The (0001) surface of PbTiMnO6 (P-31c) was studied in ML-r2SCAN meta-GGA, where its valence band maximum below the vacuum level equals 7.24 eV.
the Tl3NbS4(110) surface (I-43m, no. 217) was studied in ML-r2SCAN meta-GGA, where its valence band maximum below the vacuum level equals 5.65 eV.
The (111) surface of ScInGa2O6 (P21/m) was studied in ML-r2SCAN meta-GGA, where its valence band maximum below the vacuum level equals 6.81 eV.
Within ML-r2SCAN meta-GGA, the (011) surface of CaGa2S4 (Cccm) is found to have a valence band maximum below the vacuum level of 6.81 eV.
Within ML-r2SCAN meta-GGA, the K4AsB2Si3O12Br(010) surface (Cc, no. 9) is found to have a valence band maximum below the vacuum level of 5.12 eV.
the Sb2SiSe5(001) surface (P-1, no. 2) was studied in ML-r2SCAN meta-GGA, where its valence band maximum below the vacuum level equals 5.70 eV.
Within ML-r2SCAN+rVV10, the PdO2(100) surface (Pnma, no. 62) is found to have a valence band maximum below the vacuum level of 7.42 eV.
Within ML-r2SCAN meta-GGA, the (1-10) surface of RbIn3Al4Se8 (P1) is found to have a valence band maximum below the vacuum level of 4.94 eV.